ML-r2SCAN+rVV10 gives monoclinic C11H12N2O2 in Cm a predicted band gap of 3.00 eV.

ML-r2SCAN meta-GGA predicts that tetragonal RaNa3Sr2P3O12 in I4/mmm has a predicted band gap of 5.42 eV.

ML-r2SCAN meta-GGA gives TcBiC in P4/nmm a predicted band gap of 0.00 eV.

ML-r2SCAN meta-GGA gives cubic Ag2CdSiS4 in Pm-3m a predicted band gap of 0.60 eV.